formula, space group, functional, remark, result
Ba₄PNb₉O₁₈, "P4/mmm, #123", ML-r2SCAN, -, electrical resistivity times electron MFP 32 ×10⁻¹⁶ Ω m²
Cu₃O₂(RuO₃), "Pbam, #55", ML-r2SCAN+U and HSE06, -, IR intensity summed over all modes 6221 km/mol
a-Al₀.₅₁Ge₀.₂₁Si₀.₁₈Hf₀.₁OxNy (N/(N+O) = 0.35), -, ML-r2SCAN+rVV10, a learned potential made the glass, bond length (mean) 1.86 Å
Sr2IrO4, P4/mmm, ML-r2SCAN shifted to the HSE06 gap, -, estimated onset energy in excess of the band gap Eg 0.11 eV
Fe₅CoGaGe, "Pmm2, #25", ML-r2SCAN, "probably metallic, and in good metals electrons carry most of the heat", minimum lattice thermal conductivity 1.2 W/mK
SrAg₂S₂, "P3̄m1, #164", ML-r2SCAN with spin–orbit coupling, -, linear spin-splitting coefficient of the conduction band 0.000 eV Å
Rb2Bi2S3Cl2, C2/m, ML-r2SCAN+rVV10 shifted to the HSE06 gap, -, threshold energy for direct absorption of 1 per micrometer 2.5 eV
Ca₂Mg₃Zn₄, "C2/m, #12", ML-r2SCAN, -, ρλ figure of merit along the worst transport axis 19 ×10⁻¹⁶ Ω m²
ordered Si₂.₅Ge₂.₅Pt, "P2₁/m, #11", ML-r2SCAN, -, max. plasma freq. 3.3 eV
LaBiSnS₅, "P2/m, #10", ML-r2SCAN+rVV10, -, F_vib including zero-point energy at 298 K -23 meV/atom
Ba2VNiGe, P4/nmm, ML-r2SCAN, -, reflectance at 650 nm 44 %
CaNiGe, Cmcm, ML-r2SCAN, -, reflectance at 550 nm 48 %